Estimates for ideal, clean interfaces

Sr$_2$ZnN$_2$ (001) with a pentatitanium trisilicide (10-10) overlayer
functional: estimated r2SCAN+rVV10
remark: this method failed a lab check: work of separation
work of separation: 2.1 J/m²

P6422 TaSi2(10-11) on Fm-3m ScS(100)
functional: estimated r2SCAN+rVV10
work of separation: 1.48 J/m²

hafnium diselenide (0001) with a HoTl (100) overlayer
functional: estimated r2SCAN+rVV10
remark: this method failed a lab check: work of separation
work of separation: 1.69 J/m²

KPrO$_2$ (10-14) with a bismuth oxyfluoride (001) overlayer
functional: estimated r2SCAN+rVV10
work of separation: 0.9 J/m²

Nb$_2$AlC (0001) with a titanium (10-10) overlayer
functional: estimated r2SCAN+rVV10
work of separation: 4.69 J/m²

chromium aluminum carbide (0001) with a Co$_2$MnSi (111) overlayer
functional: estimated r2SCAN+rVV10
work of separation: 5.19 J/m²

vanadium (110) deposited on YLF (112)
functional: estimated r2SCAN+rVV10
remark: this method failed a lab check: a work of adhesion's change between two substrates
work of separation: 0.82 J/m²

ZrRu (100) with a ThRh$_3$ (100) overlayer
functional: estimated r2SCAN+rVV10
work of separation: 5.57 J/m²

dimolybdenum carbide (111) with a titanium aluminide (001) overlayer
functional: estimated r2SCAN+rVV10
work of separation: 4.83 J/m²

I41/amd HfSiO4(101) on Fm-3m Li3Sb(110)
functional: estimated r2SCAN+rVV10
work of separation: 1.55 J/m²

gallium phosphide (110) with a Ta$_3$B$_2$ (110) overlayer
functional: estimated r2SCAN+rVV10
remark: this method failed a lab check: work of separation
work of separation: 2.88 J/m²

TaRu (111) with a LuPd (110) overlayer
functional: estimated r2SCAN+rVV10
work of separation: 3.56 J/m²